Estimates, from a fitted model

Columns: ML-estimated fundamental band gap [eV]; ML-estimated enthalpy of formation from the elements [eV/atom]; ML-estimated average atomic volume [Å³]; ML-estimated melting temperature [kelvins]; ML-estimated bulk modulus [GPa]
Cs4Ga3BiSe7, 1.80 -1.06 33.6 1000 20.0
SrZnGeS4, 3.44 -1.22 23.6 1300 41.8
Ag3Pt2RbS6, 1.18 -0.39 22.1 970 38.5
Ag0.65Bi0.45I1.97O0.03, 1.58 -0.37 36.9 630 14.9
Ca4N12OP6 (I-43m), 4.68 -1.23 12.55 1700 125
CsBiTe2, 0.54 -0.63 40.3 1000 26.2
CrSbCl6, 2.12 -1.16 25.9 580 15.0
V3P2O9, 1.09 -2.59 11.11 1600 99